Machine-learning estimates for known or invented materials (not simulated directly)

Crystal & Space group & Functional & Result \\
\hline
Mg$_6$OSe$_5$ & C2/m & ML-r2SCAN+rVV10 shifted to the HSE06 gap & optical absorption coefficient for vertical transitions at a wavelength of 589 nm 0.0 per μm \\
Ag$_2$RbP$_4$ & Fddd & ML-r2SCAN meta-GGA & spectral reflectance R(λ) at 650 nm 27.2 % \\